Approximate values from a learned model for real and hypothetical materials (not calculations).

## Ca6Ba3Al (P21/m, no. 11), (0 1 0) face
ML-r2SCAN results
surface energy: 0.44 J/m2

## Ca2OS (Pnma, no. 62), temp. 300 K
ML-r2SCAN results
isotopically pure lattice thermal conductivity: 4.6 W/(m K)

## Os3CuSi6 (P4/mmm), (111) surface
ML-r2SCAN results
surface energy: 1.55 J/m2

## Rb2SrBiSbPbBr12 (P1, no. 1)
ML-HSE06 results
estimated band gap: 3.07 eV

## LiAlGeSiN4 (Pc, no. 7), (0 1 0) face
ML-r2SCAN results
ionization energy: 5.40 eV

## NbIr3/AlGaN2(10-10) Schottky junction
ML-r2SCAN with HSE06 band edges results
remark: this method failed a lab check
electron barrier: 2.07 eV

## Sr2Pd6As (C2/m)
ML-r2SCAN results
estimated band gap: 0.00 eV

## La2Ta2W3Re2 (I4/mmm), (001) surface
ML-r2SCAN+rVV10 results
work function: 2.65 eV

## In0.9375Al0.0625As0.875Sb0.125/Si0.5Ge0.5 heterostructure, coherently strained to (110)-oriented In0.9375Ga0.0625P
ML-HSE06 + spin-orbit coupling results
remark: this method failed a lab check
hole barrier from the first layer into the second: 0.06 eV

## NbCoB (Cmcm, no. 63), (0 1 0) face
ML-r2SCAN results
work function: 4.58 eV

## Ti7Al14Zn39 (P-3m1, no. 164), (0001) face
ML-r2SCAN results
work function: 4.38 eV

## hexagonal V2AlC(0001)/tetragonal Pd4S(001) stack
ML-r2SCAN+rVV10 results
remark: this method failed a lab check
work of separation: 5.05 J/m²

## melt-quenched amorphous GeSeS (atomic ratio Ge:Se:S = 25:41:34)
ML-r2SCAN+rVV10 results
remark: a learned potential made the glass
Young's modulus: 12.6 GPa

## ScNiGa2 on Si(001)
ML-r2SCAN with HSE06 band edges results
remark: this method failed a lab check
electron barrier: 0.21 eV

## melt-quenched amorphous Si–Al–La–O–N (20.1 at.% Si, 13.8 at.% Al, 7.9 at.% La, 29.1 at.% O and 29.1 at.% N)
ML-r2SCAN+rVV10 results
remark: a learned potential made the glass
density: 3.84 g/cm³

## Ag3AsS4 (Pmn21), N on S's site
ML-r2SCAN with HSE06 band edges results
remark: further charges may be stable
transition level above valence band (0/-1): 0.59 eV